Estimates, from a fitted model

Each compound, then its ML-estimated band gap energy [eV]
Bi₃Ag₃V₂P₆Se₂₂ = 1.02
Zr₀.₉₉Hf₀.₀₁S₀.₉₇Se₁.₀₃ = 1.36
Sn₀.₉₈Fe₀.₀₂S₂ = 2.12
CuSiAlSe₄ = 2.75
Ti₀.₉₆Sn₀.₀₄O₂ = 3.21
Ga₂SrGeS₆ (#146) = 3.22
YbBi₂S₄ = 0.93
SrV2H6O9 = 3.13
ScLaTe₃ (#62) = 0.48
Ba₀.₄Cd₀.₆TiS₃ = 0.97
SrSn₀.₇₃Al₀.₂₇O₃ = 4.29
GdNaTe3Zn = 1.75
Cu₀.₉Mn₀.₁SeO₃ = 2.54
Ca3Rh2(PO4)4 = 2.46
Sr₃P₃BrO₁₀ = 6.72
K₁.₉₂Na₀.₀₈SiP₂ = 1.95
KCa₀.₈Cd₀.₂Br₃ = 5.28
TbAs2P = 0.57
SiCO₄ = 8.31
PrYSe3 = 1.62
AlCaGeF = 0.98
K₂AsIn₂Se₇ = 1.98
Cu6Ge6O24Na12 = 2.88
Ba2Ca2B4O9.9Mn0.1 = 4.31